Estimates for ideal, clean interfaces

According to ML-estimated r²SCAN+rVV10, hexagonal WN(101̄2) on hexagonal MoS₂(0001) (remark: this method failed a lab check: work of separation) has an interface separation energy of 1.57 J/m^2.
According to ML-estimated r²SCAN+rVV10, hexagonal Al₅C₃N(0001) on trigonal BaMg₂P₂(0001) has an interface separation energy of 0.71 J/m^2.